ML estimates for materials that may not exist.

[ML-DFT-r2SCAN] amorphous Si80Al20 oxynitride with 21% N (remark: a learned potential made the glass): static dielectric constant = 5.38
[ML-DFT-HSE06] Bi₂ZnGeO₈ (C2/c, No. 15): estimated band gap = 0.96 eV
[ML-DFT-r2SCAN] CuNiSn (Pm3̄m, No. 221): estimated band gap = 0.00 eV
[ML-DFT-r2SCAN] Ru₃Ni₂Ir₄ (C2/m, No. 12): ΔHf = 0.03 eV/atom
[ML-DFT-r2SCAN] NiHf₁₅N₈ (Imm2, No. 44): ΔHf = -1.33 eV/atom
[an ML model of the study of adsorption in HSE06+D4 (starting from r2SCAN's structures)] LaNi₅Pt₄₂ (P3̄m1, No. 164), (011̄1) surface plane: adsorption energy of oxygen from HSE06 with the D4 dispersion correction = 0.50 eV
[ML-r2SCAN with HSE06 band edges] BeSiN₂ (I4̄2d, No. 122), N-on-Si antisite defect (remark: further charges may be stable): transition level ε(0/+1) measured from the VBM = 2.69 eV
[ML-DFT-HSE06] melt-quenched amorphous silicon strontium tantalum oxynitride (Si₀.₅₇Sr₀.₂₅Ta₀.₁₈O₁.₀₁₈N₀.₅₄₈) (remark: a learned potential made the glass): estimated band gap including tail states = 3.70 eV
[ML-r2SCAN+rVV10] P-3m1 CaMg2As2(10-11) on R-3m Bi2Te3(0001) (remark: this method failed a lab check): W_sep = 0.39 J/m2
[ML-r2SCAN+rVV10] F-43m TbNiSb(110) on Cm AlGa3N4(010) [wurtzite (11-20)] (remark: this method failed a lab check): W_sep = 1.69 J/m2
[an ML model of the study of a defect (r2SCAN+rVV10, against HSE06's band edges)] Al₂Si₄O₁₀(O₂) (P1̄, No. 2), Cl in an interstitial position (remark: further charges may be stable): formation energy of the defect with the Fermi level at mid-gap, under growth conditions that favour it = 1.61 eV
[ML-DFT-r2SCAN] Cs₅Ga₂Sb₅Pb₃ (C2/m, No. 12): shear modulus G = 7.4 GPa
[ML-r2SCAN+rVV10] amorphous Mg43La28Zr18Al11 oxide (remark: a learned potential made the glass): formation energy per atom (E_form) = -3.34 eV/atom
[ML-r2SCANh] Tc₇GeO₈Se₈ (R3, No. 146): estimated band gap = 1.47 eV
[ML-DFT-r2SCAN] Li2F5 (P-1), (10-2) surface, from the bulk band edges: ionization potential = 9.07 eV
[ML-DFT-r2SCAN] Mn₁₄Co₂SnPt₁₅ (P2₁2₁2, No. 18): estimated band gap = 0.00 eV
[ML-r2SCAN with hybrid band edges] amorphous Dy1O0.91N0.39 on Ge (remark: a learned potential made the glass; this method failed a lab check; 4f levels left out): conduction band discontinuity ΔEc (positive if higher in the insulator) = 1.68 eV
[ML-DFT-r2SCAN] Ga₃Al₅N₈ (I4̄3m, No. 217): ΔHf = -1.23 eV/atom
[ML-r2SCAN+rVV10] Rh(NH₃)₃F₃ (P2₁/m, No. 11): mh = 8.0 m0
[ML-RPBE] TiAu₂Sn (Fm3̄m, No. 225), (111) surface plane: Ead of O using RPBE = -0.53 eV
[ML-DFT-r2SCAN] Ca₃Mg₃Sn₂O₂ (P6₃/mmc, No. 194): mh = 0.255 m0
[ML-r2SCAN+U] AmBi₃O₆ (P3, No. 143): estimated band gap = 1.07 eV
[ML-DFT-r2SCAN] K₃La₂V₃O₁₂ (C2/c, No. 15): total (electronic + ionic) dielectric constant = 11.2
[ML-r2SCAN+rVV10] cubic Ge (111) covered by rhombohedral TeO₃ (112̄0) (remark: this method failed a lab check): W_sep = 3.16 J/m2